These calculated values have been blurred a little, so none is exact

m-HfO₂, nearest-neighbor Mg_Hf–Liᵢ pair
functional: approximate HSE06 hybrid DFT
remark: the host may rearrange around Mg_Hf–Li_i(+1)
charge-state transition level (1+/1-) referenced to the VBM: 1.13 eV

corundum (Al₂O₃), nearest-neighbor C_Al–Vac_Al pair
functional: approximate HSE06 hybrid DFT
remark: C_Al–v_Al(-4) may not be converged; C_Al–v_Al(-5) may not be converged
charge-state transition level (4-/5-) referenced to the VBM: 7.28 eV

Si, nearest-neighbor Sb_Si–Fᵢ pair
functional: approximate HSE06 hybrid DFT
charge-state transition level (2+/0) referenced to the VBM: 0.18 eV